Compound & Space group & Functional & Index of refraction n for 589 nm light \\
\hline
NaYP2O7 & P21/c & ML-r2SCAN shifted to the HSE06 gap & 1.6 \\
K3VO4 & Imm2 & ML-r2SCAN shifted to the HSE06 gap & 1.7 \\
tetragonal PtNd2SrO5 & P4/mbm, #127 & ML-r2SCAN shifted to the HSE06 gap & 2.2 \\
trigonal Bi2Fr3Br9 & P-3m1, #164 & ML-r2SCAN shifted to the HSE06 gap + SOC & 2.4 \\